Neural-network predictions for possibly hypothetical materials:

formula; space group; system; method; remark; result
lutetium indium aluminum oxide LuIn17Al6O36; #1; interstitial oxygen; ML-HSE06 hybrid DFT; further charges may be stable; charge-state transition level (+/0) referenced to the VBM 0.8 eV
rhombohedral KErS2(10-14) on an orthorhombic PbZrO3(001) substrate; -; -; ML-r2SCAN+rVV10 with HSE06 band edges; 4f levels left out; barrier height for holes going from KErS2 to PbZrO3 1.1 eV
Si(110) covered by YB12, with segregated Er; -; -; ML-r2SCAN with HSE06 band edges; "this method failed a lab check; 4f levels left out"; barrier height ΦBn 0.4 eV
cesium nickel oxide CsNiO2; #15; -; ML-r2SCAN meta-GGA; -; shear modulus G 12 GPa